# A fitted model's guesses

ML-r²SCAN+rVV10 gives Ti (0001)/WB (112) (α-MoB structure) (remark: this method failed a lab check) an interface separation energy of 5.19 J/m².
ML-r2SCAN meta-GGA gives the InOs/Al2O3 interface (remark: a learned potential made the glass; this method failed a lab check) an EWF of 4.03 eV.
ML-r²SCAN+rVV10 gives Be4Si6Se5S8 in #9 an estimated band gap of 2.39 eV.
ML-r2SCAN meta-GGA predicts that Sr5Si2O8(SO4) in #62 has an effective mass of a hole (m*h) of 7.2 m₀.
ML-r2SCAN meta-GGA gives Zr5Ta2Ti5Mo10Pd2 in #12 a bulk resistivity at room temperature of 50 μΩ·cm.
ML-DFT (PBEsol) gives Zr2FeCo3(10-14) in #166 a surface energy of 2.66 J/m².
ML-r²SCAN+rVV10 gives Fr2ZnS2 in #72 a me* of 0.251 m₀.
an ML model of the study of adsorption in HSE06 (starting from r²SCAN's structures) gives La5Se7(20-21) in #189 an Ead of H using HSE06 of -0.62 eV.
ML-r²SCAN+rVV10 gives Si13H2 in #2 a formation enthalpy of 0.06 eV per atom.
ML-r2SCAN meta-GGA gives the amorphous SiO2/HfO2 interface modified by an oxide layer of 75 at.% Na and 25 at.% Sc on a cation basis (remark: a learned potential made the glass; this method failed a lab check; the HfO2 is largely crystalline) a ΔVT of -1.308 V.
ML-r2SCAN meta-GGA predicts that a dilute Sb solute in Ni in Im-3m has an enthalpy of dissolution of the solute from its elemental form of 0.03 eV.
ML-r²SCAN+rVV10 predicts that the (101) surface of La4BiSb2Se8 in I4mm has a vacuum work function of 4.25 eV.
ML-r2SCAN meta-GGA gives TaC/6H-SiC (0001) an interfacial energy of 1.81 J/m².
ML-r²SCAN+rVV10 predicts that amorphous Ta66Bi16Al10Zn8 oxide (remark: a learned potential made the glass) has an elastic modulus (E) of 86 GPa.
ML-r²SCAN+rVV10 with HSE06 band edges predicts that Pt (111)/SiO2 (111) (α-cristobalite structure) has an electron barrier height of 5.55 eV.
ML-r²SCAN+rVV10 gives a-(Al2O3)0.361(SrO)0.639 (remark: a learned potential made the glass) a mass density (ρ) of 3.75 g cm⁻³.